{"compound": "La2VGe3", "space_group": "Pmm2", "method": "ML-DFT-r2SCAN", "Debye temperature [K]": 307}
{"compound": "Ca2Cu3Pd5", "space_group": "Ibam", "method": "ML-DFT-r2SCAN", "absorption of a small sphere in water (400 to 700 nm) [μm²/μm³]": 19}
{"compound": "GaIn7Sb8", "space_group": "F-43m", "method": "ML-r²SCAN+rVV10 and r²SCAN", "strongest infrared line [cm-1]": 174}
{"compound": "Ir2OPd", "space_group": "P-1", "method": "ML-DFT-r2SCAN", "states at Fermi level [per eV per atom]": 0.7}
{"compound": "As6Ni12ScY2", "space_group": "P42/mnm", "method": "ML-DFT-r2SCAN", "density [g/cm³]": 8.0}
{"compound": "AuCu3Hf3NiPd", "space_group": "P-6", "method": "ML-DFT-r2SCAN", "daylight through a 10 nm film [%]": 23}
{"compound": "H27C23N6Cl3O10", "space_group": "P-1", "method": "ML-DFT-HSE06", "predicted least direct gap [eV]": 2.8}
{"compound": "CaCsSc3SnTe7", "space_group": "P3m1", "method": "ML-r²SCAN+rVV10", "electron mass (along c) [m_e]": 2.0}
{"compound": "FeKO8W2", "space_group": "C2/c", "method": "ML-r²SCAN+U", "hole density of states mass [m_e]": 9}
{"compound": "NbO6Sr2Tl", "space_group": "P21/c", "system": "absolute temperature 300 K", "method": "ML-DFT-r2SCAN", "lattice thermal diffusivity [mm²/s]": 1.0}
{"compound": "P3121 BeF2(10-10) on Ibam SiSe2(010)", "method": "ML-r²SCAN+rVV10 with HSE06 band edges", "conduction offset (film less substrate) [eV]": 3.0}
{"compound": "Ag3Sb4Tb3", "space_group": "I-43d", "method": "ML-DFT-r2SCAN", "electron density of states mass [m_e]": 0.6}